Rough figures, taken from calculations and perturbed at random

formula; space group; system; functional; remark; (+5/+1) CTL below the CBM [eV]
beta-Ga2O3; No. 12; carbon–chlorine complex (C_O–Cl_O); approximate HSE06; "C_O–Cl_O(+5) may not be converged; the host may rearrange around C_O–Cl_O(+5)"; 2.25